Learned estimates of DFT results for known or invented materials:

amorphous Mo0.57Zn0.19B0.24 alloy was studied in ML-r2SCAN (remark: a learned potential made the glass), where its ΔE_form equals 0.1 eV/atom. Within ML-r2SCAN, Ba2Cu2Si5Rh (P-6m2) is found to have an intrinsic resistivity at 300 K of 33 micro-ohm cm.